Learned estimates of DFT results for known or invented materials (not calculations)

ML-r2SCAN meta-GGA gives orthorhombic Rb2As3 (No. 69) a mean electron effective mass of 0.75 m_e. ML-r2SCAN+rVV10 gives monoclinic SrOI (No. 12) a mean electron effective mass of 1.54 m_e. ML-r2SCAN+rVV10 predicts that orthorhombic Sr5Al2Sb6 (No. 62) has a mean electron effective mass of 0.54 m_e. ML-r2SCAN+rVV10 gives orthorhombic K2MgSiS4 (No. 70) a mean electron effective mass of 0.52 m_e. ML-r2SCAN meta-GGA gives SrAlGeH (P3m1) a mean electron effective mass of 0.33 m_e. ML-r2SCAN meta-GGA predicts that orthorhombic Ba2HfReN5 (No. 63) has a mean electron effective mass of 0.84 m_e. ML-r2SCAN+rVV10 gives Cs4Zn3H10 (Cm) a mean electron effective mass of 0.97 m_e. ML-r2SCAN meta-GGA gives hexagonal BaZnOTe (No. 186) a mean electron effective mass of 0.225 m_e. ML-r2SCAN+U gives CoF2 (Pbcn) a mean electron effective mass of 18.5 m_e. ML-r2SCAN+U gives orthorhombic MgCoFeF6 (No. 74) a mean electron effective mass of 8.6 m_e. ML-r2SCAN meta-GGA predicts that hexagonal RaFe(BO3)F2 (No. 190) has a mean electron effective mass of 31 m_e. ML-r2SCAN+rVV10 predicts that RuIrTaSe6 (P1) has a mean electron effective mass of 1.17 m_e.